Rough figures, taken from calculations and perturbed at random.

The table lists the approximate r2SCAN meta-GGA E(Si site, bulk Si0.75Ge0.25) − E(main interface site) for an interfacial Sn_Ge or Sn_Si defect in the Si0.75Ge0.25/Si(001) heterostructure (1.69·10¹⁴ at./cm²) (remark: the alloy is an ordered stand-in) as 0.04 eV.
For an interfacial Bi_Ge or Bi_Si defect in the Si0.75Ge0.25/Si(001) heterostructure (1.69·10¹⁴ at./cm²) (remark: the alloy is an ordered stand-in), the dopant energy on the Ge lattice site in the second Si0.75Ge0.25 atomic layer from the interface, relative to the primary interface site at the approximate r2SCAN meta-GGA level of theory is about -0.02 eV.
For lead occupying germanium or silicon sites at the interface of silicon grown on (001)-oriented Si0.75Ge0.25 (1.66·10¹⁴ at./cm²) (remark: the alloy is an ordered stand-in), the E(Si site, bulk Si0.75Ge0.25) − E(main interface site) at the approximate HSE06 hybrid DFT level of theory is about 0.01 eV.
Estimated relative energy E_rel on an interior Si lattice site (main interface site taken as zero) for Zn in place of Ge or Si at the interface of Ge on Si(111) (1.95×10¹⁴ per cm²) (approximate r2SCAN meta-GGA): about 0.81 eV.
Within approximate HSE06 hybrid DFT, the E_rel (substitutional, Ge atomic layer 2, main interface site = 0) for Sn in place of Ge or Si at the interface of Ge on Si(110) (1.59×10¹⁴ per cm²) comes to 0.0 eV.
Approximate HSE06 hybrid DFT interfacial interstitial energy relative to the main interface site for interstitial copper at the interface of Si0.5Ge0.5 grown on (110)-oriented silicon (1.19·10¹⁴ at./cm²) (remark: the alloy is an ordered stand-in): -0.04 eV.
Density functional theory with approximate r2SCAN meta-GGA puts the energy on the Ga site in the fourth atomic layer of GaAs relative to the main interface site for interfacial Mn occupying Al or Ga lattice sites in the AlAs/GaAs(001) heterostructure (1.56·10¹⁴ at./cm²) at 0.01 eV.
In approximate r2SCAN meta-GGA, the relative energy (substituting for In in atomic layer 3 of InP, vs. main interface site) associated with interfacial Zn occupying Al or In lattice sites in the In0.5Al0.5As/InP(001) heterostructure (1.43·10¹⁴ at./cm²) is about 0.01 eV.
Entry for H as an interstitial at the interface of Si0.5Ge0.5 on Ge(001) (1.55×10¹⁴ per cm²) (remark: the alloy is an ordered stand-in): approximate HSE06 hybrid DFT interfacial interstitial energy relative to the main interface site = about -0.04 eV.
Approximate r2SCAN meta-GGA predicts the relative energy ΔE (substituting for Sb in GaSb atomic layer 7, main interface site = 0) for Bi in place of Sb at the interface of InAs on GaSb(001) (1.33×10¹⁴ per cm²) to be 0.06 eV.
Approximate r2SCAN meta-GGA | the Ge/Si(001) heterostructure with an interfacial Ge or Si atom replaced by Sb (1.69·10¹⁴ at./cm²) | E_rel (substitutional, Si atomic layer 2, main interface site = 0) | 0.05 eV
We consider interfacial Ge occupying Al or Ga lattice sites in the AlAs/GaAs(001) heterostructure (1.56·10¹⁴ at./cm²), for which the approximate HSE06 hybrid DFT E(Ga site, bulk GaAs) − E(main interface site) is about 0.03 eV.
Going by approximate r2SCAN meta-GGA, the relative energy E_rel on a lattice site in the 1st atomic plane of Si (main interface site taken as zero) for an interfacial P_Ge or P_Si defect in the Si0.5Ge0.5/Si(110) heterostructure (1.19·10¹⁴ at./cm²) (remark: the alloy is an ordered stand-in) should be about 0.04 eV.
Entry for an interstitial chlorine atom at the interface of In0.5Al0.5P grown on (001)-oriented In0.5Ga0.5P (1.55·10¹⁴ at./cm²): approximate r2SCAN meta-GGA ΔE (main interface site → interstitial site in bulk In0.5Al0.5P) = 0.06 eV.
